Estimated by a model fitted to DFT

Q: What does ML-r2SCAN+rVV10 give for the CaMg2Sb2(0001)/cubic CdS(110) interface?
A: The work of separation is 0.9 J/m².